Surrogate-model predictions

formula & method & remark & interface separation energy [J/m^2] \\
\hline
film of TaIr$_3$(111) on YIr$_2$(111) & surrogate r2SCAN+rVV10 & - & 4.53 \\
film of Ba$_3$As$_2$O$_8$(0001) on Ba$_5$Nb$_4$O$_{15}$(0001) & surrogate r2SCAN+rVV10 & - & 1.51 \\
film of CoSi(100) on RbSmSe$_2$(0001) & surrogate r2SCAN+rVV10 & this method failed a lab check: work of separation & 0.36 \\
film of Al(100) on RbYS$_2$(10-14) & surrogate r2SCAN+rVV10 & this method failed a lab check: work of separation & 0.44 \\